All results below come from a machine-learned surrogate that estimates what the named method would give; none is a calculation or measurement. Some random noise has been added.

Modelling the nearest-neighbour pair of the Se_O substitutional defect and Cr at a site normally held by Ce in fluorite CeO2 with ML-estimated HSE06, one finds that the pair binding strength (energy by which the neutral pair lies below its separate neutral constituents) is 2.7 eV.
The defect-pair binding energy (all species neutral, positive for attraction) that ML-estimated HSE06 assigns to Si2N2O (Cmc21) containing a single Ag interstitial and an interstitial Mn atom as nearest neighbours is 0.77 eV.
Method: ML-estimated HSE06; property: defect-pair binding energy (all species neutral, positive for attraction); structure: the Ag-on-Si substitution directly beside the Cr_i defect in ZrSiO4 (I41/amd); value: 7.5 eV.
Next is N substituting for Se immediately neighbouring an extra N atom on the monolayer in monolayer WSe2 (remark: all defects neutral), where ML-estimated HSE06 puts the pairwise binding energy at about 1.1 eV.
Based on ML-estimated HSE06, the neutral complex binding energy for Y occupying one Ga site directly beside Br substituting for Sb in GaSb is estimated at 1.3 eV.
Based on ML-estimated HSE06, the neutral binding energy (referenced to the two isolated neutral defects, positive if pairing is favoured) for a defect pair in La2O3 with the F_O substitutional defect next to substitutional Te on the O site is estimated at -0.40 eV.
The neutral-pair binding energy (positive when the pair is more stable than its separate neutral parts) obtained with ML-estimated HSE06 for an extra Pt atom between lattice sites with F at an interstitial site as its nearest neighbour in 3C-SiC is 2.66 eV.
With ML-estimated HSE06, the pair binding strength (energy by which the neutral pair lies below its separate neutral constituents) for the nearest-neighbour configuration of the O vacancy and Pd at a site normally held by Cu in Cu2O is 1.1 eV.
ML-estimated HSE06 puts the defect-pair binding energy (all species neutral, positive for attraction) for the 1NN complex of interstitial Ag with a single Hf interstitial in BAs at 1.53 eV.
In this work, the neutral-pair binding energy (positive when the pair is more stable than its separate neutral parts) for β-Ga2O3 with substitutional As on the Ga site sitting right next to Mn substituting for Ga at the ML-estimated HSE06 level is 0.4 eV.
For the N interstitial and P occupying one O site on neighbouring sites in BeO (P63mc), the pairing energy (isolated neutral defects minus neutral pair, positive if bound) at the ML-estimated HSE06 level of theory is 4.81 eV.
